Estimates, from a fitted model

# ML-estimated energy gap [eV]; ML-estimated volume per atom [Å³]; ML-estimated shear modulus [GPa]; ML-estimated temperature of fusion [K]
ErGe3KS2Se3 = 1.6, 25.3, 17.6, 1017
K2.95Cs0.05AgO2 = 2.5, 21.9, 13.1, 910
CGd3O4Sb = 1.6, 16.91, 42.7, 1873
Tb4GaSbS8.9Se0.1 = 2.2, 22.0, 31.3, 1481
Cu4Ge2La2Ni2S11 = 1.5, 19.61, 30.8, 1302
Cd2Na2S3 = 2.7, 23.3, 16.5, 1183
EuRbS4Si = 1.8, 25.7, 13.8, 1208
AgAsHfS4 = 1.8, 21.7, 18.5, 1113
Ta0.03Nb2.97O7F = 3.4, 12.70, 68, 1650
Cr4O5 = 2.3, 9.92, 76, 2134
In2Se2.02Te0.98 (No. 169) = 1.6, 32.6, 11.2, 1063
Ta0.2Nb0.8NiBi2O6 = 2.5, 12.88, 54, 1484
EuTl2GeS2.4O1.6 = 1.8, 23.2, 16.4, 1082
ErKS3Zn (No. 63) = 3.3, 24.0, 22.2, 1483
FeMnO8W3 = 1.2, 11.26, 68, 1661
C7.95Al0.05H3BO2 = 2.8, 12.61, 8.9, 643